The numbers that follow are not calculations or measurements: all are machine-learned estimates of what the specified method would give. Some random noise has been added.

Q: What is the surrogate r2SCAN solute segregation energy (energy with the dopant at its preferred interface site less that with it in the semiconductor) for the Cr_i defect at an interface site in the In (body-centred tetragonal)/Si(110) stack (remark: an idealized interface)? A: about -0.77 eV.
Evaluating the binding energy (neutral pair relative to its separate neutral parts, positive if bound) for substitutional Cd on the B site paired with the N interstitial at nearest-neighbour distance in BN (F-43m) with surrogate HSE06 gives 1.3 eV.
For the relaxed film-substrate work of separation for Ta(110) bonded to Al2O3(11-20) (corundum structure) with 5.6e14 B atoms per square centimetre in between (remark: not checked against measurements), the surrogate r2SCAN value is 1.5 J/m².
With surrogate HSE06, the neutral binding energy (referenced to the two isolated neutral defects, positive if pairing is favoured) for Te on the O sublattice adjacent to Sb at a site normally held by Ti in rutile TiO2 is -0.3 eV.
Surrogate HSE06 binding energy (neutral pair relative to its separate neutral parts, positive if bound) for AlN containing the Ga_Al substitutional defect and the B_i defect as nearest neighbours: 1.30 eV.
In the case of RuAl(110) on rhombohedral perovskite-type LaAlO3(10-14) with N at an areal density of 11.1 nm^-2 trapped beneath the film (remark: this method failed a lab check: a work of adhesion's change between two substrates), the relaxed work of separation from surrogate r2SCAN+rVV10 is 1.37 J/m².
Surrogate HSE06 binding energy (cost of moving the two defects far apart, all species neutral) for the Cl-on-O substitution and the Ti_i defect in adjacent positions in the In2O3 (Ia-3) lattice: -0.6 eV.
In surrogate HSE06, the neutral-state binding energy associated with a single Ge vacancy adjacent to the Sc-on-Ge substitution in SiGe, ordered as zinc blende (the real alloy is random) is 2.7 eV.
Property: complex binding energy (sum of the two neutral formation energies minus that of the neutral pair); system: a single F adatom and Te occupying one Se site in adjacent positions in the monolayer MoSe2 lattice; surrogate HSE06 value: 1.5 eV.
Surrogate HSE06 predicts the neutral-pair binding energy for the Fe_i defect as a nearest neighbour of interstitial Al in In0.5Ga0.5As, with In and Ga in alternate (001) planes (the real alloy is mostly random) to be 1.5 eV.
[surrogate HSE06] The complex binding energy (sum of the two neutral formation energies minus that of the neutral pair) for an extra Ti atom between lattice sites trapped at the Cu vacancy in Cu2O (Pn-3m) is about 2.8 eV.
According to surrogate HSE06, the pair binding strength (energy by which the neutral pair lies below its separate neutral constituents) for vanadium substituting for Ca adjacent to interstitial Li in CaF2 (Fm-3m) equals 1.5 eV.
Our surrogate r2SCAN estimate of the energy of segregation (dopant at the optimal interface site minus dopant in the semiconductor) for the Ru_i defect at the interface that Si(111) forms with Rh (fcc) (remark: an idealized interface) is about -2.8 eV.
Surrogate HSE06 puts the cluster binding energy (isolated neutral vacancy and dopants minus the neutral cluster) for a vacant site bordered by one Sn and two Al in substitutional positions in Ge (Fd-3m) at 1.9 eV.
With surrogate r2SCAN, the interface segregation energy for substitutional Al on the Si site at the boundary between SiGe3(001) and a film of amorphous Al0.7Ca0.3O1.35 (remark: an idealized interface; a learned potential made the glass) is -0.5 eV.
The surrogate r2SCAN bulk-to-interface transfer energy (dopant energy at the best interface site minus that in the semiconductor) for S on the Si sublattice at the interface that Si(001) forms with Pt (remark: an idealized interface) is -2.3 eV.
System: the dopant-decorated vacancy Al2V in Si (Fd-3m); functional: surrogate HSE06; vacancy-dopant cluster binding energy (amount by which the neutral cluster lies below all its isolated neutral parts): about 2.8 eV.
